ML-r²SCAN with spin–orbit coupling predicts that Mg₃Fe₆Mo₆WO₃₃ [P-1, triclinic] has a valence-band spin-splitting coefficient α of 0.0000 eV Å.
ML-r²SCAN with spin–orbit coupling predicts that DySi₃O [P-3m1, trigonal] has a valence-band spin-splitting coefficient α of 0.0000 eV Å.
ML-r²SCAN with spin–orbit coupling gives LiPb₂BiO₄ [Pmmn, orthorhombic] a valence-band spin-splitting coefficient α of 0.0000 eV Å.
ML-r²SCAN with spin–orbit coupling predicts that AcLiOSe [Pc, monoclinic] has a valence-band spin-splitting coefficient α of 0.1604 eV Å.